Surrogate-model predictions

With estimated HSE06, we obtain for a Cl substitutional on O complexed with a Ge substitutional on Al in corundum (Al2O3) a pairing energy (isolated defects minus complex) for Cl_{O}^{+1} + Ge_{Al}^{-1} → (Cl_{O}–Ge_{Al})^{0} of 1.02 eV.
Calculations on Zn on Hf's site next to a vacancy of Si in HfSiO4 (I41/amd) with ML-estimated HSE06 (remark: shallow levels aren't counted) yield a charge-state transition level (0/-1) referenced to the VBM of 1.33 eV.
With ML-predicted r2SCAN, we obtain for I_{i} migration in wurtzite GaN (P63mc) (-1 charge state) a migration barrier of 1.33 eV.
With ML-HSE06, we obtain for a W substitutional on B complexed with a B vacancy in zinc-blende BN (remark: shallow levels aren't counted) a charge-state transition level (+1/0) referenced to the VBM of 2.15 eV.
Calculations on a F substitutional on O complexed with the Cu interstitial in α-quartz SiO2 with ML-predicted HSE06 (remark: shallow levels aren't counted) yield a charge-state transition level (+3/+2) referenced to the VBM of 0.61 eV.
With surrogate HSE06, we obtain for Sb on Mg's site next to a vacancy of Mg in MgO (Fm-3m) a pairing energy (isolated defects minus complex) for Sb_{Mg}^{+3} + V_{Mg}^{-2} → (Sb_{Mg}–V_{Mg})^{+1} of 2.73 eV.
Calculations on Sr on Si's site next to interstitial Fe in β-Si3N4 (P63/m) with ML-predicted HSE06 yield a pairing energy (isolated defects minus complex) for Sr_{Si}^{0} + Fe_{i}^{+1} → (Sr_{Si}–Fe_{i})^{+1} of 1.89 eV.
Calculations on a W substitutional on Ti complexed with the Ni interstitial in anatase TiO2 (I41/amd) with estimated HSE06 (remark: shallow levels aren't counted) yield a charge-state transition level (+2/+1) under the CBM of 0.44 eV.